Q: What does ML-r2SCAN+rVV10 give for glassy Y6Si22Se72 (remark: a learned potential made the glass)?
A: The ΔEf is -0.4 eV per atom.